Surrogate-model predictions

[ML-estimated r²SCAN] hexagonal boron nitride, Bi_i migration, +1 charge state: migration barrier = 0.34 eV
[ML-r²SCAN] zircon-type ZrSiO4, Fe_i migration, +1 charge state: migration barrier = 0.43 eV
[estimated r²SCAN] θ-alumina, Ba_i migration, +2 charge state: migration barrier = 1.27 eV
[ML-estimated HSE06] wurtzite aluminum nitride, Se–vacancy pair moving on the N sublattice, -2 charge state: migration barrier = 4.98 eV
[ML-estimated r²SCAN] fluorite-type calcium fluoride, Re–vacancy pair moving on the Ca sublattice, -2 charge state: migration barrier = 2.47 eV
[estimated r²SCAN] bixbyite indium oxide, Cd_i migration, +2 charge state: migration barrier = 0.82 eV
[ML-predicted HSE06] cuprite cuprous oxide, Zr_i migration, +4 charge state: migration barrier = 1.16 eV
[ML-estimated r²SCAN] 3C-silicon carbide, W_i migration, neutral: migration barrier = 2.05 eV
[surrogate r²SCAN] TiO2 (I41/amd), Ru migration by the interstitial mechanism, anatase, charge +3: migration barrier = 1.42 eV
[estimated r²SCAN] polar orthorhombic hafnium oxide, N–vacancy pair moving on the O sublattice, +1 charge state: migration barrier = 1.32 eV
[ML-estimated r²SCAN] LaAlO3 (R-3c), Br migration by the interstitial mechanism, rhombohedral, charge +1: migration barrier = 1.46 eV
[estimated r²SCAN] rock-salt titanium carbide, Re–vacancy pair moving on the C sublattice: migration barrier = 4.7 eV